Rough figures, taken from calculations and perturbed at random.

Property: CBO (CaCN2 relative to La2O2S); system: trigonal La2O2S (01-11) with a rhombohedral CaCN2 (11-20) overlayer; approximate r²SCAN+rVV10 with HSE06 band edges value: about 1.25 eV.
For Pnma YScO3(110) on R-3 CaSnO3(0001), the CBO (YScO3 relative to CaSnO3) at the approximate r²SCAN+rVV10 with HSE06 band edges level of theory is 2.57 eV.
System: hexagonal WS2 (0001) with a rhombohedral CrBr3 (0001) overlayer; functional: approximate r²SCAN+rVV10 with HSE06 band edges; CBO (CrBr3 relative to WS2): -0.8 eV.
Our approximate r²SCAN+rVV10 with HSE06 band edges estimate of the CBO (CdS relative to ZnRh2O4) for spinel ZnRh2O4 (110) with a cubic CdS (110) overlayer is about -1.9 eV.
In the approximate r²SCAN+rVV10 with HSE06 band edges description of rhombohedral CaSnF6 (01-12) with an antifluorite K2S (111) overlayer, the CBO (K2S relative to CaSnF6) is about 2.83 eV.
Property: CBO (AlSb relative to Ba2CaWO6); system: F-43m AlSb(110) on I4/m Ba2CaWO6(112); approximate r²SCAN+rVV10 with HSE06 band edges value: 0.74 eV.
If approximate r²SCAN+rVV10 with HSE06 band edges is used for I4/mmm Ca4P2O(101) on R-3 Te4O9(0001), the resulting CBO (Ca4P2O relative to Te4O9) is about 0.92 eV.
With approximate r²SCAN+rVV10 with HSE06 band edges, the CBO (Si3Ge relative to ScNiBi) for P-4m2 Si3Ge(112) [diamond structure (110)] on F-43m ScNiBi(110) is 0.0 eV.
Result for P-4m2 HgCdTe2(100) [zincblende (110)] on Fm-3m LiBr(100), approximate r²SCAN+rVV10 with HSE06 band edges level, CBO (HgCdTe2 relative to LiBr): -4.27 eV.
Next is orthorhombic perovskite YScO3 (100) with a cubic LaN (100) overlayer, where approximate r²SCAN+rVV10 with HSE06 band edges puts the CBO (LaN relative to YScO3) at -2.5 eV.
Within approximate r²SCAN+rVV10 with HSE06 band edges, the CBO (LiTa3O8 relative to GaN) for hexagonal GaN (10-10) with a M-LiTa3O8 (010) overlayer comes to -0.80 eV.
At the approximate r²SCAN+rVV10 with HSE06 band edges level, the CBO (Mg2Sn relative to Sb2Te3) for rhombohedral Sb2Te3 (0001) with a cubic Mg2Sn (111) overlayer is about 0.7 eV.
